Learned estimates of DFT results for materials that may not exist:

1. Pr2FeHfO6 (P21/c): ML-r2SCAN+U T_Debye 403 K
2. intermetallic TaV5Y4 (P4/mmm): ML-DFT (r2SCAN) T_Debye 299 K
3. intermetallic Y3AuIn2 (Fd-3m): ML-DFT (r2SCAN) T_Debye 228 K
4. Ba3Ca2Y3Te2O14 (P2/m): ML-DFT (r2SCAN) T_Debye 438 K